# Estimates from a network trained on simulations for possibly hypothetical materials

ML-r2SCAN gives Ti3NbCuSn2Au (P4/nmm) an interband ε2 (1 eV) of 37. ML-r2SCAN gives rhombohedral Al1 Ni6 Sb1 (R32) an interband ε2 (1 eV) of 57.